Calculated results with some random noise added

approximate HSE06 predicts that an empty O lattice site and La on the Hf sublattice on neighbouring sites in monoclinic HfO2 (space group P21/c) has a thermodynamic charge transition level (+2/+1) from the valence band of -0.02 eV.